Neural-network predictions for real and hypothetical materials (not simulated directly)

PtIrZnAl (F-43m, cubic) | ML-r²SCAN | plasma frequency ωp 5.93 eV
GaTc4Ge3Pd (Imm2, orthorhombic) | ML-r²SCAN | Drude plasma frequency calculated with r2SCAN 3.08 eV